Estimates for ideal, clean interfaces

Calculations on VP(10-10)/Cu2CdGeTe4(103) with ML-estimated r²SCAN+rVV10 (remark: this method failed a lab check: work of separation) yield an interfacial work of separation of 0.98 J/m^2.
With ML-estimated r²SCAN+rVV10, we obtain for Be(0001)/V3S(110) an interfacial work of separation of 3 J/m^2.
Calculations on Rh(111) deposited on NiGe(011) with ML-estimated r²SCAN+rVV10 (remark: this method has passed no lab check, and failed one on pairs that react) yield an interfacial work of separation of 3.35 J/m^2.
Calculations on Ni(100)/KSmS2(10-14) with ML-estimated r²SCAN+rVV10 (remark: this method failed a lab check: work of separation) yield an interfacial work of separation of 1.59 J/m^2.
With ML-estimated r²SCAN+rVV10, we obtain for Mo(110)/Cs2Se3(110) (remark: this method failed a lab check: work of separation) an interfacial work of separation of 1.76 J/m^2.
With ML-estimated r²SCAN+rVV10, we obtain for CuInTe2(110)/SrCuAs(10-10) an interfacial work of separation of 0.76 J/m^2.
Calculations on Al(100)/AgAuF4(100) with ML-estimated r²SCAN+rVV10 (remark: this method failed a lab check: work of separation) yield an interfacial work of separation of 4.09 J/m^2.
With ML-estimated r²SCAN+rVV10, we obtain for Cs2PbCl6(111)/Rb2O(111) an interfacial work of separation of 0.84 J/m^2.
Calculations on Si(100)/PbF4(001) with ML-estimated r²SCAN+rVV10 yield an interfacial work of separation of 4.02 J/m^2.
Calculations on CuTe(001)/NdTe(100) with ML-estimated r²SCAN+rVV10 yield an interfacial work of separation of 0.81 J/m^2.
With ML-estimated r²SCAN+rVV10, we obtain for Co2MnSn(110)/Ni3Si(110) an interfacial work of separation of 4.21 J/m^2.
With ML-estimated r²SCAN+rVV10, we obtain for Cmcm TiSi2(010) on Pm-3m LaZn(110) an interfacial work of separation of 2.67 J/m^2.
With ML-estimated r²SCAN+rVV10, we obtain for P42/mnm MoO2(101) on P6/mmm BaAg5(11-21) an interfacial work of separation of 1.47 J/m^2.
Calculations on Mo(110) on MoSi2(101) (molybdenum disilicide structure) with ML-estimated r²SCAN+rVV10 (remark: this method has passed no lab check, and failed one on pairs that react) yield an interfacial work of separation of 4.38 J/m^2.
With ML-estimated r²SCAN+rVV10, we obtain for RhSi(111)/Li2O(111) (remark: this method failed a lab check: work of separation) an interfacial work of separation of 1.29 J/m^2.
With ML-estimated r²SCAN+rVV10, we obtain for ZrPtGe(001)/RuSb2(101) (remark: this method failed a lab check: work of separation) an interfacial work of separation of 2.24 J/m^2.